Estimates, from a fitted model

For each compound: ML-estimated hardness H [HV]; ML-estimated θ_D [kelvin]; ML-estimated thermal conductivity [W/(m K)]
Ti3Sn0.9Au0.1C2 | 395 590 28.2
Mn0.87Fe0.13CoGe | 613 380 5.1
MgV2 | 313 390 17.1
Nb3Ag2NS6 | 344 260 0.99
EuDyAgSe3 | 173 200 0.99
Zn2Si (space group Fm-3m) | 607 400 12.2
SeF6 | 97 150 1.47
ScOs3B | 1530 380 16.9